Surrogate-model predictions for possibly hypothetical materials.

When glassy Si-La-O (cation ratio Si:La = 85:15) is calculated with an ML model of a learned potential, the ρ is 2.8 g cm⁻³.
When C₉H₄Cl₃IO [#2] is calculated with ML-r2SCAN+rVV10, the formation energy is -0.1 eV atom⁻¹.